Machine-learning estimates, not calculations

baddeleyite (ZrO2), substitutional hafnium on the zirconium sublattice paired with iodine at an oxygen site | surrogate HSE06 | binding energy for E_F pinned at mid-gap: 0.05 eV
ferroelectric orthorhombic HfO2, first-neighbour pair formed by the Lu_Hf substitutional defect and Li substituting for Hf | ML-HSE06 | charge-conserving binding energy for Li_Hf(-1) + Lu_Hf(-1) → Li_Hf–Lu_Hf(-2): 0.28 eV